Estimates for ideal, clean interfaces

Q: What does ML-estimated r2SCAN+rVV10 give for PdCu3 (110)/Xe (110) (remark: this method failed a lab check: work of separation)?
A: The work of separation is 0.31 J/m².

Task: estimate the ML-estimated r2SCAN+rVV10 result for YRh2 (111)/Mo (111).
Answer: work of separation 3.73 J/m²

Task: estimate the ML-estimated r2SCAN+rVV10 result for Rh (100)/NaTlO2 (10-14) (remark: this method failed a lab check: work of separation).
Answer: work of separation 1.92 J/m²

Q: What does ML-estimated r2SCAN+rVV10 give for Pm-3m RuAl(110) on Pm-3m YPd3(110)?
A: The work of separation is 3.87 J/m².

Q: What does ML-estimated r2SCAN+rVV10 give for Cu (111)/KLaS2 (10-14) (remark: this method failed a lab check: work of separation)?
A: The work of separation is 0.84 J/m².

Task: estimate the ML-estimated r2SCAN+rVV10 result for TiB2 (10-12)/TiB (001).
Answer: work of separation 6.71 J/m²

Q: What does ML-estimated r2SCAN+rVV10 give for R32 Ni3Se2(10-11) on Pm-3m SrTiO3(100) (remark: this method failed a lab check: work of separation)?
A: The work of separation is 0.8 J/m².

Q: What does ML-estimated r2SCAN+rVV10 give for P-31c Ti3O(0001) on P-3m1 Ta2C(0001)?
A: The work of separation is 5.22 J/m².

Q: What does ML-estimated r2SCAN+rVV10 give for Pm-3m CoGa(110) on P4/mmm NbRu(111)?
A: The work of separation is 4.14 J/m².

Task: estimate the ML-estimated r2SCAN+rVV10 result for the Y-terminated YB2 (0001) (aluminium diboride type)–Pb (001) interface (remark: this method has passed no lab check, and failed one on pairs that react).
Answer: work of separation 1.67 J/m²

Task: estimate the ML-estimated r2SCAN+rVV10 result for TaO2 (100)/Ti3Ge (110).
Answer: work of separation 2.2 J/m²

Task: estimate the ML-estimated r2SCAN+rVV10 result for Rb2PtC2 (10-10)/MgIn2S4 (100).
Answer: work of separation 0.54 J/m²

Q: What does ML-estimated r2SCAN+rVV10 give for P-3m1 AgScSe2(10-10) on P212121 GeF2(011)?
A: The work of separation is 0.39 J/m².

Task: estimate the ML-estimated r2SCAN+rVV10 result for the Ta-terminated Ta2N (0001) (ε-Fe2N type)–Zr (0001) interface (remark: this method has passed no lab check, and failed one on pairs that react).
Answer: work of separation 4.51 J/m²

Task: estimate the ML-estimated r2SCAN+rVV10 result for cubic CdSe (110)/HfSiO4 (100).
Answer: work of separation 0.74 J/m²

Q: What does ML-estimated r2SCAN+rVV10 give for ZrMo2 (111)/NdPt2 (111)?
A: The work of separation is 4.98 J/m².